Q: What does ML-r²SCAN with HSE06's shift give for amorphous Si16Sn22Se62 (remark: a learned potential made the glass; this method failed a lab check)?
A: The predicted Tauc bandgap Eg is 1.56 eV.

Task: estimate the ML-r²SCAN+rVV10 with HSE06 band edges result for cubic ScRh₃ (100) on top of trigonal CaMg₂N₂ (101̄1) (remark: this method failed a lab check).
Answer: electron Schottky barrier 1.96 eV